At the ML-r2SCAN+rVV10 level, a neutral O-site vacancy in C11H24BrNO2 [P-1] (O-rich) shows a defect formation enthalpy ΔH_f of 3.05 eV. At the ML-r2SCAN meta-GGA level, a neutral O vacancy in LiSn2O5 [Cmcm] (O-rich) shows a defect formation enthalpy ΔH_f of 0.14 eV. At the ML-r2SCAN meta-GGA level, a neutral Ge-site vacancy in Fe1 Ge2 Y1 [P21/m] (Ge-rich) shows a defect formation enthalpy ΔH_f of 1.18 eV. According to ML-r2SCAN meta-GGA, a neutral Ru-site vacancy in SrRuO3 (monostrontium ruthenate) [C2/c] (Ru-rich) has a defect formation enthalpy ΔH_f of 1.10 eV. At the ML-r2SCAN meta-GGA level, a neutral S vacancy in Ra4LiAsS3 [P-1] (S-rich) shows a defect formation enthalpy ΔH_f of 4.98 eV. At the ML-r2SCAN+rVV10 level, a neutral Ag-site vacancy in Ag1 Hf1 Rb1 Te3 [Cmcm] (Ag-rich) shows a defect formation enthalpy ΔH_f of 0.23 eV. According to ML-r2SCAN meta-GGA, a neutral Au-site vacancy in Ag1 Au3 La6 [P21/m] (Au-rich) has a defect formation enthalpy ΔH_f of 2.15 eV. According to ML-r2SCAN meta-GGA, a neutral N vacancy in Sr5Zr2N6 [C2/c] (N-rich) has a defect formation enthalpy ΔH_f of 2.91 eV. At the ML-r2SCAN meta-GGA level, a neutral Rh-site vacancy in La3 P4 Rh7 [P4/mmm] (Rh-rich) shows a defect formation enthalpy ΔH_f of 0.77 eV. According to ML-r2SCAN meta-GGA, a neutral Al-site vacancy in Al1 Au1 Ca2 [P21/m] (Al-rich) has a defect formation enthalpy ΔH_f of 1.06 eV. At the ML-r2SCAN+rVV10 level, a neutral Ag-site vacancy in Ag2 Al1 Zn1 [Fm-3m] (Ag-rich) shows a defect formation enthalpy ΔH_f of 0.25 eV. At the ML-r2SCANh level, a neutral Se vacancy in Ag3VSe4 [P-43m] (Se-rich) shows a defect formation enthalpy ΔH_f of 2.16 eV.